Approximate values from a learned model for known or invented materials (not calculations).

[ML-r2SCAN meta-GGA] Eu3InCo7Tc7B7 in I4mm, no. 107: shear modulus = 77 GPa
[ML-r2SCAN+U] CaCeFe2O6 in P4/mmm, no. 123: shear modulus = 87 GPa
[ML-r2SCAN+rVV10] monolayer InSe supported on Zn(0001): work of separation without relaxation = 0.35 J/m2
[ML-r2SCAN meta-GGA] BaSr2Mg2ZnO6 in P63mc, no. 186: incompressibility = 100 GPa
[ML-HSE06 with spin–orbit coupling] ZnSe/Zn0.625Cd0.375S0.8125Se0.1875 on ZnSe(001) (remark: this method failed a lab check): valence band offset E_v(ZnSe) − E_v(Zn0.625Cd0.375S0.8125Se0.1875) = 0.44 eV
[ML-r2SCAN meta-GGA] Na3Lu3NpC6O20 in P-1, no. 2 (remark: without LO-TO splitting): highest optical phonon frequency at Γ = 1550 cm^-1
[ML-r2SCAN+rVV10] C3H9AlCl2OSi in P21/c, no. 14: ΔH_f = -0.73 eV per atom
[ML-r2SCAN meta-GGA] Co3MnC4 in C2/m, no. 12: ΔH_f = 0.21 eV per atom